ML estimates (not simulated directly).

Compound	Theory	Remark	Work per unit area to separate the interface into two free surfaces [J/m²]
ScAs(100) [Fm-3m] on top of BaO(100) [Fm-3m]	ML-r²SCAN+rVV10	this method failed a lab check	0.95
Bi4Se3(0001) [R-3m] on top of TbAs(100) [Fm-3m]	ML-r²SCAN+rVV10	this method failed a lab check	0.53
MgMoN2(10-10) [P63/mmc] on top of CsF(110) [Fm-3m]	ML-r²SCAN+rVV10	this method failed a lab check	0.74
HoHg(100) [Pm-3m] on top of Ag2O(100) [Pn-3m]	ML-r²SCAN+rVV10	this method failed a lab check	5.81